# Approximate values from a learned model for known or invented materials (not first-principles results)

HgZnTi2O6 (R3)
functional: ML-r²SCAN+U
remark: without LO-TO splitting
ω_max(Γ): 715 cm^-1

Y3Li3Sb4 (I-43d, no. 220)
functional: ML-r2SCAN meta-GGA
remark: without LO-TO splitting
ω_max(Γ): 350 cm^-1